Machine-learning estimates, not calculations

R-3m Ti8C5(01-12) on P63mc CdS(10-10)
functional: ML-r2SCAN+rVV10
remark: this method failed a lab check: work of separation
work of separation: 1.6 J/m^2

CuGaSe<sub>2</sub>(103) [I-42d] on MgMoN<sub>2</sub>(0001) [P6<sub>3</sub>/mmc]
functional: ML-r2SCAN+rVV10
work of separation: 1.7 J/m^2

I4/mcm Hf2Ge(101) on P-62m SrAs(10-10)
functional: ML-r2SCAN+rVV10
remark: this method failed a lab check: work of separation
work of separation: 1.7 J/m^2

Pnma NiSi(001) on P63/mmc Mg(10-10)
functional: ML-r2SCAN+rVV10
work of separation: 2.3 J/m^2

WSi<sub>2</sub>(001) [I4/mmm] on VIr<sub>3</sub>(110) [Pm-3m]
functional: ML-r2SCAN+rVV10
work of separation: 5.1 J/m^2

FeB(210) [Pnma] on Cu(100) [Fm-3m]
functional: ML-r2SCAN+rVV10
work of separation: 3 J/m^2

KLaO<sub>2</sub>(0001) [R-3m] on Ba<sub>3</sub>P<sub>4</sub>(010) [Fdd2]
functional: ML-r2SCAN+rVV10
work of separation: 0.5 J/m^2

Pt<sub>3</sub>Ge<sub>2</sub>(100) [Pnma] on MgTe(10-10) [P6<sub>3</sub>mc]
functional: ML-r2SCAN+rVV10
remark: this method failed a lab check: work of separation
work of separation: 1.3 J/m^2

YPt<sub>3</sub>(100) [Pm-3m] on MgGeP<sub>2</sub>(001) [I-42d]
functional: ML-r2SCAN+rVV10
remark: this method failed a lab check: work of separation
work of separation: 3.7 J/m^2

SrNbO<sub>3</sub>(100) [Pnma] on W(110) [Im-3m]
functional: ML-r2SCAN+rVV10
work of separation: 2.8 J/m^2

TbAs(100) [Fm-3m] on Ni<sub>3</sub>Ge(100) [Pm-3m]
functional: ML-r2SCAN+rVV10
work of separation: 2.9 J/m^2

CuAu(101) in contact with Al-terminated Ti<sub>2</sub>AlC(0001)
functional: ML-r2SCAN+rVV10
remark: this method has passed no lab check, and failed one on pairs that react
work of separation: 2.8 J/m^2

WB(112) [I4<sub>1</sub>/amd] on Ir<sub>3</sub>Ge<sub>7</sub>(100) [Im-3m]
functional: ML-r2SCAN+rVV10
work of separation: 2.7 J/m^2

R-3c InF3(01-12) on P42/mnm MgF2(100)
functional: ML-r2SCAN+rVV10
work of separation: 1 J/m^2

P63/mmc LiO(0001) on Pnma TcP3(100)
functional: ML-r2SCAN+rVV10
work of separation: 3.4 J/m^2

ThRh<sub>3</sub>(111) [Pm-3m] on HoHg(111) [Pm-3m]
functional: ML-r2SCAN+rVV10
work of separation: 3.2 J/m^2

P63/mmc Pt2B(0001) on Fd-3m NdPt2(110)
functional: ML-r2SCAN+rVV10
work of separation: 3.3 J/m^2

Im-3m Cr(100) on Fm-3m NaI(100)
functional: ML-r2SCAN+rVV10
remark: this method failed a lab check: work of separation
work of separation: 0.4 J/m^2

P-3m1 ZrTe2(0001) on P-6m2 MoP(10-11)
functional: ML-r2SCAN+rVV10
work of separation: 1.1 J/m^2

LuRh<sub>2</sub>(110) [Fd-3m] on Po(100) [Pm-3m]
functional: ML-r2SCAN+rVV10
work of separation: 2.3 J/m^2

CdSe(0001)A [P6<sub>3</sub>mc] on Li<sub>2</sub>O(111) [Fm-3m]
functional: ML-r2SCAN+rVV10
work of separation: 0.4 J/m^2

SrIn<sub>2</sub>P<sub>2</sub>(10-10) [P6<sub>3</sub>/mmc] on CsBr(110) [Pm-3m]
functional: ML-r2SCAN+rVV10
work of separation: 0.3 J/m^2

Pb(100) [Fm-3m] on CaBr<sub>2</sub>(010) [Pnnm]
functional: ML-r2SCAN+rVV10
remark: this method failed a lab check: work of separation
work of separation: 0.2 J/m^2

Pt(111) [Fm-3m] on GaSb(110) [F-43m]
functional: ML-r2SCAN+rVV10
remark: this method failed a lab check: work of separation
work of separation: 2.6 J/m^2

BaSrTi<sub>2</sub>O<sub>6</sub>(110) [I4mm] [perovskite (100)] on La<sub>3</sub>TaO<sub>7</sub>(100) [Cmcm]
functional: ML-r2SCAN+rVV10
work of separation: 1.7 J/m^2

Ti<sub>5</sub>Al<sub>2</sub>C<sub>3</sub>(0001) [R-3m] on TiB<sub>2</sub>(10-12) [P6/mmm]
functional: ML-r2SCAN+rVV10
work of separation: 4.7 J/m^2

TiIr<sub>3</sub>(100) [Pm-3m] on ErMg(100) [Pm-3m]
functional: ML-r2SCAN+rVV10
work of separation: 4.7 J/m^2

Hf<sub>3</sub>AlN(001) [Cmcm] on MnBi(10-10) [P6<sub>3</sub>/mmc]
functional: ML-r2SCAN+rVV10
work of separation: 1.8 J/m^2

Co(111) [Fm-3m] on GeO<sub>2</sub>(10-10) [P3<sub>1</sub>21]
functional: ML-r2SCAN+rVV10
remark: this method failed a lab check: work of separation
work of separation: 2.4 J/m^2

Fm-3m Al(110) on Fm-3m Fe3Al(100)
functional: ML-r2SCAN+rVV10
work of separation: 3.8 J/m^2

6H SiC(0001)B on ZrS<sub>2</sub>(0001) [P-3m1]
functional: ML-r2SCAN+rVV10
work of separation: 0.7 J/m^2

Pd<sub>5</sub>B<sub>2</sub>(100) [C2/c] on InS(010) [Pnnm]
functional: ML-r2SCAN+rVV10
remark: this method failed a lab check: work of separation
work of separation: 1.7 J/m^2